Machine-learning estimates, not calculations

ML-estimated r²SCAN+rVV10 predicts that Tc (10-11)/FeNi<sub>3</sub> (110) has a work of interfacial separation of 5.32 J/m².

ML-estimated r²SCAN+rVV10 predicts that MgAu (110)/NiSb<sub>2</sub> (010) has a work of interfacial separation of 1.29 J/m².

ML-estimated r²SCAN+rVV10 gives Ni<sub>2</sub>Si (100)/MgTe<sub>2</sub>O<sub>5</sub> (010) (remark: this method failed a lab check: work of separation) a work of interfacial separation of 1.18 J/m².

ML-estimated r²SCAN+rVV10 gives WC (10-11)/VIr<sub>3</sub> (100) a work of interfacial separation of 5.62 J/m².

ML-estimated r²SCAN+rVV10 predicts that P4/mmm TiAlN2(001) [rock salt (100)] on Pm-3m ScPt3(100) has a work of interfacial separation of 4.01 J/m².

ML-estimated r²SCAN+rVV10 predicts that RuAl (100)/BeS (100) (remark: this method failed a lab check: work of separation) has a work of interfacial separation of 2.66 J/m².

ML-estimated r²SCAN+rVV10 gives SrTl (110)/SrZrN<sub>2</sub> (10-14) (remark: this method failed a lab check: work of separation) a work of interfacial separation of 0.86 J/m².

ML-estimated r²SCAN+rVV10 gives SrCaSi (100)/AlGaN<sub>2</sub> (010) [wurtzite (10-10)] a work of interfacial separation of 1.69 J/m².